amorphous germanium-silicon-tellurium-selenium (23 at.% Ge, 24 at.% Si, 23 at.% Te and 30 at.% Se) by an ML model of a learned potential -> density 4.1 g/cm³
amorphous gallium-selenium-sulfur (46 at.% Ga, 11 at.% Se and 43 at.% S) by an ML model of a learned potential -> density 3.7 g/cm³
amorphous As11Si35Ge34Se20 by an ML model of a learned potential -> density 4.2 g/cm³
amorphous Ge43Se25Te32 by an ML model of a learned potential -> density 5.0 g/cm³
amorphous Ge16.8Y15.4Sc4.4O63.4 by an ML model of a learned potential -> density 4.4 g/cm³
amorphous Ta80Se20 oxide by an ML model of a learned potential -> density 5.8 g/cm³
amorphous germanium-silicon-antimony (6 at.% Ge, 58 at.% Si and 36 at.% Sb) by an ML model of a learned potential -> density 4.5 g/cm³
amorphous germanium-silicon-arsenic-sulfur (42 at.% Ge, 18 at.% Si, 2 at.% As and 38 at.% S) by an ML model of a learned potential -> density 3.1 g/cm³
amorphous gallium-antimony-tellurium (6 at.% Ga, 38 at.% Sb and 56 at.% Te) by an ML model of a learned potential -> density 5.9 g/cm³
amorphous As91Y9 oxynitride with 35% N by an ML model of a learned potential -> density 4.2 g/cm³
amorphous Al28.3Si13.3O36.8N21.6 by an ML model of a learned potential -> density 2.9 g/cm³
a-SiO2–Y2O3–TiO2 (79.6 mol% SiO2, 7.5 mol% Y2O3, 12.9 mol% TiO2) by an ML model of a learned potential -> density 2.7 g/cm³
amorphous germanium-arsenic-selenium-sulfur (6 at.% Ge, 46 at.% As, 12 at.% Se and 36 at.% S) by an ML model of a learned potential -> density 3.5 g/cm³
amorphous silicon-arsenic-selenium (26 at.% Si, 4 at.% As and 70 at.% Se) by an ML model of a learned potential -> density 3.2 g/cm³
amorphous As27Ge8Te46S19 by an ML model of a learned potential -> density 4.7 g/cm³
amorphous Al66Mg25Sc9 oxide by an ML model of a learned potential -> density 3.0 g/cm³
amorphous Ge50As9Si10Se31 by an ML model of a learned potential -> density 4.5 g/cm³
amorphous germanium-antimony-selenium (19 at.% Ge, 17 at.% Sb and 64 at.% Se) by an ML model of a learned potential -> density 4.5 g/cm³
amorphous Si29.3Sr5.8Ti3.5O41.8N19.7 by an ML model of a learned potential -> density 3.0 g/cm³
amorphous Ge22.4Sc8.2Al5O64.5 by an ML model of a learned potential -> density 3.5 g/cm³
amorphous Al69La21Si10 oxide by an ML model of a learned potential -> density 3.8 g/cm³
amorphous Ta70As30 oxynitride with 10% N by an ML model of a learned potential -> density 5.9 g/cm³
amorphous Si19.2Ta10Al7.7O39.8N23.4 by an ML model of a learned potential -> density 4.4 g/cm³
amorphous aluminum-tellurium-selenium-sulfur (6 at.% Al, 69 at.% Te, 9 at.% Se and 16 at.% S) by an ML model of a learned potential -> density 5.1 g/cm³
amorphous La82Si18 oxide by an ML model of a learned potential -> density 5.6 g/cm³
amorphous Si30.8Y7.7O38.1N23.4 by an ML model of a learned potential -> density 3.2 g/cm³
amorphous silicon-arsenic-antimony-selenium (2 at.% Si, 5 at.% As, 20 at.% Sb and 73 at.% Se) by an ML model of a learned potential -> density 4.7 g/cm³
amorphous Si16Ge7S77 by an ML model of a learned potential -> density 1.8 g/cm³
amorphous arsenic-antimony-selenium (10 at.% As, 18 at.% Sb and 72 at.% Se) by an ML model of a learned potential -> density 4.7 g/cm³
amorphous antimony-tellurium (14 at.% Sb and 86 at.% Te) by an ML model of a learned potential -> density 6.0 g/cm³
amorphous Si17Al13.4Y9.1O46N14.5 by an ML model of a learned potential -> density 3.4 g/cm³
amorphous As44Sb9Ge4S29Te14 by an ML model of a learned potential -> density 4.2 g/cm³